Machine-learning estimates, not calculations

compound & case & theory & result \\
\hline
monoclinic HfO2 & Mg on the Hf site next to a K atom at an interstitial site & ML-HSE06 & binding energy (positive if they attract) (Mg_Hf(0) + K_i(+1) → Mg_Hf–K_i(+1)) 0.74 eV \\
α-quartz SiO2 & Sc on Si's site next to interstitial H & ML-predicted HSE06 & binding energy (attraction positive) for Sc_Si(-1) + H_i(-1) → Sc_Si–H_i(-2) -0.54 eV \\
3C-SiC & As replacing a Si atom paired with a V_C vacancy & ML-predicted HSE06 & binding energy of the pair in charge state +2 0.58 eV \\